Machine-learning estimates (not first-principles results):

## monoclinic Mo5NbC4 (C2/m)
ML-r2SCAN results
interband ε_2 at 3 eV: 19

## monoclinic CaGeS2 (Pm)
ML-r²SCAN+rVV10 results
bulk modulus −V(∂P/∂V): 49 GPa